Estimated by a model fitted to DFT

Task: estimate the ML-predicted HSE06 result for a complex of a single S atom replacing C and an interstitial Cu atom at nearest-neighbour separation in 4H-SiC.
Answer: Fermi-level-dependent binding energy at the conduction band's bottom 0.8 eV

Task: estimate the ML-predicted HSE06 result for the S_N-Si_N complex in wurtzite GaN.
Answer: binding energy of the 0 complex 0.41 eV

Q: What does ML-estimated HSE06 give for a complex of arsenic substituting for hafnium and a Li_i interstitial in Hf0.5Zr0.5O2 in hafnia's polar orthorhombic form, with Hf and Zr in alternate (001) planes (remark: shallow levels aren't counted)?
A: The E(0/-2) − E_VBM is 4.51 eV.

Q: What does ML-HSE06 give for the Lu_Si-V_Si pair in charge state 0 in Si (space group Fd-3m) (diamond-cubic)?
A: The migration barrier is 2.7 eV.

Task: estimate the surrogate HSE06 result for Mo on interstitial sites, q = +1 in bulk 2H-WSe2.
Answer: migration barrier 1.46 eV

Task: estimate the surrogate HSE06 result for substitutional Y on the Hf sublattice diffusing with a Hf vacancy, q = -5 in HfO2 (space group P21/c) (monoclinic).
Answer: hopping barrier for long-range diffusion 2.76 eV

Task: estimate the estimated r2SCAN result for the interstitial Mn atom in charge state +4 in Sc2O3 (space group Ia-3) (bixbyite).
Answer: migration barrier 2 eV

Q: What does surrogate HSE06 give for Hf in place of one Zn atom next to an extra, interstitial Cr atom in zinc-blende ZnSe (space group F-43m)?
A: The stabilization energy of the pair in Hf_Zn(+1) + Cr_i(0) → Hf_Zn–Cr_i(+1) is 0.54 eV.

Q: What does surrogate HSE06 give for Br on the O site paired with Zr substituting for Si in α-quartz SiO2?
A: The binding energy for E_F pinned at the conduction band's bottom is 0.58 eV.

Task: estimate the surrogate HSE06 result for Te on the O sublattice paired with Al substituting for La at nearest-neighbour distance in hexagonal La2O3 (remark: shallow levels aren't counted).
Answer: +2/0 level, VBM-referenced 1.98 eV

Q: What does estimated HSE06 give for the Bi_Ge-La_Ge pair in diamond-cubic Ge (space group Fd-3m)?
A: The binding energy when E_F lies at mid-gap is 0.43 eV.

Task: estimate the ML-predicted HSE06 result for a Co_i interstitial beside B at a Ga site in zinc-blende GaAs.
Answer: E_B (neutral) 0.07 eV

Task: estimate the ML-HSE06 result for F on O's site next to interstitial F in β-Ga2O3 (remark: shallow levels aren't counted).
Answer: transition level above valence band (+1/0) 0.51 eV

Task: estimate the ML-estimated HSE06 result for the Ga-on-Ti substitution adjacent to substitutional P on the O site in tetragonal SrTiO3 (remark: shallow levels aren't counted).
Answer: 0/-2 level, VBM-referenced 2.2 eV

Q: What does estimated HSE06 give for substitutional Hf on the Al sublattice next to interstitial Cr in α-Al2O3?
A: The binding energy associated with Hf_Al(+1) + Cr_i(+3) → Hf_Al–Cr_i(+4) is -1.26 eV.

Q: What does surrogate HSE06 give for Cl substituting O and migrating via a O vacancy in the +1 charge state in MgO (space group Fm-3m) (rock-salt)?
A: The migration energy is 4.83 eV.

Q: What does ML-estimated HSE06 give for C at a site normally held by N with an interstitial Li atom as its nearest neighbour in h-BN (space group P63/mmc) (remark: shallow levels aren't counted)?
A: The distance of the +1/0 level below the conduction band is 4.7 eV.

Task: estimate the ML-estimated HSE06 result for Na occupying one Al site adjacent to Ti at a site normally held by Al in wurtzite AlN.
Answer: binding energy at E_F = the conduction band's bottom -0.43 eV

Task: estimate the ML-HSE06 result for the Ti_Mo-Na_i complex in bulk 2H-MoS2.
Answer: binding energy for all-neutral constituents 1.77 eV

Task: estimate the ML-predicted HSE06 result for substitutional lanthanum on the hafnium sublattice paired with a cobalt interstitial in HfSiO4 (space group I41/amd).
Answer: charge-conserving binding energy for La_Hf(-1) + Co_i(-1) → La_Hf–Co_i(-2) -0.06 eV

Q: What does estimated HSE06 give for S atom at an interstitial site in the 0 charge state in litharge-type SnO?
A: The hopping barrier for long-range diffusion is 0.91 eV.

Task: estimate the estimated HSE06 result for C on Zr's site next to I on O's site in baddeleyite (ZrO2) (remark: shallow levels aren't counted).
Answer: ε(-1/-3) − E_V 4.35 eV

Q: What does ML-HSE06 give for the nearest-neighbour configuration of a single Ta atom replacing W and Ca on the W sublattice in 2H-WS2 (space group P63/mmc) (remark: shallow levels aren't counted)?
A: The distance of the -1/-2 level below the conduction band is 0.68 eV.

Q: What does ML-estimated r2SCAN give for the interstitial Te atom carrying total charge -2 in Y3Al5O12 (space group Ia-3d) (garnet)?
A: The rate-limiting migration barrier is 0.92 eV.

Task: estimate the estimated r2SCAN result for diffusing S interstitials, q = 0 in zinc-blende GaP.
Answer: energy barrier for diffusion (excluding formation) 0.99 eV

Q: What does estimated HSE06 give for a complex of boron in place of one aluminum atom and carbon at a lanthanum site in rhombohedral LaAlO3 (space group R-3c) (remark: shallow levels aren't counted)?
A: The ε(+2/+1) referenced to the valence band edge is 0.71 eV.

Task: estimate the estimated HSE06 result for W_int in the 0 charge state in CdTe (space group F-43m) (zinc-blende).
Answer: diffusion barrier 0.96 eV

Q: What does ML-estimated r2SCAN give for interstitial Mo atoms in charge state 0 in orthorhombic Si2N2O?
A: The migration barrier is 0.8 eV.

Q: What does ML-HSE06 give for substitutional S on the C sublattice next to substitutional Zr on the C sublattice in diamond?
A: The binding energy at E_F = mid-gap is 0.25 eV.

Q: What does ML-estimated HSE06 give for As occupying one O site in the first coordination shell of N on the O sublattice in fluorite CeO2 (remark: shallow levels aren't counted)?
A: The 0/-2 charge-state transition energy above the VBM is 2.57 eV.

Task: estimate the surrogate HSE06 result for As on the O site paired with a O vacancy, q = +1 in BeO (wurtzite).
Answer: long-range migration barrier 3.69 eV

Task: estimate the ML-HSE06 result for interstitially diffusing Cr carrying total charge +3 in Si3N4 (space group P63/m) (β-phase).
Answer: migration barrier 0.61 eV